66.7Al2O3-23.8Ta2O5-9.5SiO2 glass (mol%) by an ML model of a learned potential -> density 4.46 g/cm³
Ge0.7Y0.3O1.611N0.159 glass by an ML model of a learned potential -> density 4.22 g/cm³